Estimates, from a fitted model

ML-estimated tensile modulus [GPa]
P6_3/mmc Ta0.9Cu2.1 is 210
SnAg is 61
Nb4TiN4O is 380
P-3m1 Fe0.97Pd0.03I2 is 25
HfSbRu is 150
I4/mmm Al2Sm2BaO7 is 240
V0.6638Ti0.2212Cr0.112O0.0018 is 120
FeTi2C is 210